Rough figures, taken from calculations and perturbed at random

crystal & space group & case & functional & remark & result \\
\hline
LiTaO3 & - & Ge interstitial in charge state +4, rhombohedral & approximate r2SCAN & - & kinetic barrier to long-range diffusion (in all three dimensions) 3.07 eV \\
HfO2 & Pca21 & vacancy-mediated N diffusion, polar orthorhombic, on O's site, paired with a vacancy of O, charge -1 & approximate r2SCAN & The program warned of excitonic_instability at the lowest form or on the highest hop, so an electronic state may not be the lowest; At the highest saddle the closed shell isn't the lowest electronic state; If the spin changes on the way, to 2 unpaired electrons, the barrier in HSE06 could be as low as 3.03 eV & diffusion barrier (along [0 0 1]) 3.21 eV \\
quartz-type GeO2 & - & F on O's site next to F on O's site & approximate HSE06 & - & binding energy (positive if they attract) (F_O(-1) + F_O(-1) → F_O–F_O(-2)) -0.34 eV \\
β-Si3N4 & P63/m & Al at a Si site paired with substitutional O on the N sublattice & approximate HSE06 & the host may rearrange around O_N(0) & neutral-state association energy 4.63 eV \\
zircon-type ZrSiO4 & - & 1NN complex of the P_Si substitutional defect with F at a site normally held by O & approximate HSE06 & - & (+2/0) level measured from the valence band maximum 4.28 eV \\
alpha-Al2O3 & R-3c & nearest-neighbour pair of substitutional Ca on the Al site and the C-on-Al substitution & approximate HSE06 & the host may rearrange around C_Al–Ca_Al(+2) & transition level above valence band (+2/+1) 1.1 eV \\
hexagonal La2O3 & P-3m1 & 1NN complex of a vacant La site with Zr occupying one La site & approximate HSE06 & the host may rearrange around Zr_La–v_La(0) & position of the 0/-2 level above the VBM 2.03 eV \\
α-quartz SiO2 & - & Al at a site normally held by Si paired with a single Sn atom replacing Si at nearest-neighbour distance & approximate HSE06 & - & 0/-1 charge-state transition energy above the VBM 1.39 eV \\
4H-SiC & - & As substituting for Si paired with Ti replacing a Si atom & approximate HSE06 & - & binding energy (positive if they attract) (Fermi level at the conduction band's bottom) 0.61 eV \\
GaAs & - & interstitial Pd atom in the 0 charge state, zinc-blende & approximate r2SCAN & - & migration energy (in all three dimensions) 0.08 eV \\
zinc-blende InP & - & complex of sulfur on the phosphorus site and interstitial hydrogen & approximate HSE06 & - & stabilization energy of the pair in S_P(+1) + H_i(-1) → S_P–H_i(0) 0.61 eV \\
α-Ge & - & first-neighbour pair formed by an extra F atom between lattice sites and the O_i defect & approximate HSE06 & - & complex binding energy for total charge +1 0.49 eV \\
wurtzite AlN & - & interstitial N next to interstitial N & approximate HSE06 & - & energy gain upon N_i(-1) + N_i(0) → N_i–N_i(-1) 0.68 eV \\
CaF2 & Fm-3m & complex of La in place of one Ca atom and an Y atom occupying a Ca site & approximate HSE06 & the host may rearrange around La_Ca–Y_Ca(-1); the host may rearrange around La_Ca–Y_Ca(-2); at or just beyond a band edge in HSE06 & ε(-1/-2) measured down from the conduction band edge 0.29 eV \\
monoclinic ZrO2 & - & C on O's site next to Sr on Zr's site & approximate HSE06 & C_O–Sr_Zr(+4) is lower with its parts further apart; the host may rearrange around C_O–Sr_Zr(+4); C_O–Sr_Zr(+4) may not be converged & (+4/+2) level measured from the valence band maximum 2.84 eV \\
ZnS & F-43m & interstitial Cu carrying total charge +1, zinc-blende & approximate HSE06 & - & hopping barrier for long-range diffusion (in all three dimensions) 0.01 eV \\
zinc-blende CdTe & - & +3 state of the In interstitial & approximate r2SCAN & In r2SCAN a form with the displaced host atom further from the guest, or the host further rearranged, lies up to 0.6 eV below the lowest compact form & migration enthalpy (in all three dimensions) 0.66 eV \\
h-BN & - & complex of nitrogen at a boron site and substitutional nitrogen on the boron sublattice & approximate HSE06 & - & binding energy associated with N_B(0) + N_B(+1) → N_B–N_B(+1) 0.38 eV \\
bixbyite In2O3 & - & Ge_In-Si_In pair & approximate HSE06 & - & charge-conserving binding energy for Ge_In(+1) + Si_In(+1) → Ge_In–Si_In(+2) 0 eV \\
wurtzite GaN & P63mc & one S atom in place of a host N atom directly beside the V_Ga defect & approximate HSE06 & S_N–v_Ga can rearrange into a lower defect & pair binding energy at total charge 0 2.37 eV \\
HfSiO4 & I41/amd & interstitially diffusing Sb in charge state -1, zircon-type & approximate r2SCAN & - & migration barrier (along [0 0 1]) 0.52 eV \\
C-type Y2O3 & - & first-neighbour pair formed by Hf occupying one Y site and a single O vacancy & approximate HSE06 & at or just beyond a band edge in HSE06 & energy of the -2/-3 transition above the valence band top 5.85 eV \\
cubic Sc2O3 & Ia-3 & complex of F replacing an O atom and a H interstitial & approximate HSE06 & - & 0/-1 thermodynamic level (from VBM) 5.85 eV \\
c-Si & - & P on Si's site next to Sb on Si's site & approximate HSE06 & - & charge transition level (+1/0) below the conduction band minimum 0.29 eV \\